According to ML-r2SCAN+rVV10, Cd12 Ge1 Mg5 O12 Se6 (P1) has an enthalpy of formation of -1.50 eV atom⁻¹.

At the ML-r2SCAN+rVV10 level, Ce1 Sb1 Te1 (Pnma) shows an enthalpy of formation of -1.39 eV atom⁻¹.